Neural-network predictions for real and hypothetical materials.

Within ML-r²SCAN+U, with HSE06's ε∞, rhombohedral Fe7IrO12 (R3) is found to have an ε(0) of 20.6. orthorhombic Y2CrC3 (Pbam) was studied in ML-r2SCAN, where its ħω_p equals 2.28 eV.